# Learned estimates of DFT results for possibly hypothetical materials (not calculations)

## amorphous tellurium germanium niobium zirconium oxide (Te0.62Ge0.17Nb0.16Zr0.05O2.08)
ML-r²SCAN+rVV10 results
remark: a learned potential made the glass
Young's modulus: 55 GPa

## Fe-Ni-Nb metallic glass (26 at.% Ni and 18 at.% Nb, balance Fe)
ML-DFT-r2SCAN results
remark: a learned potential made the glass; the modulus is about 15% above a fully relaxed glass's
Young's modulus: 139 GPa

## amorphous zinc tin gallium oxide (Zn0.44Sn0.3Ga0.26O1.43)
ML-r²SCAN+rVV10 results
remark: a learned potential made the glass
Young's modulus: 112 GPa

## amorphous Na82Mg18 oxide
ML-r²SCAN+rVV10 results
remark: a learned potential made the glass
Young's modulus: 45 GPa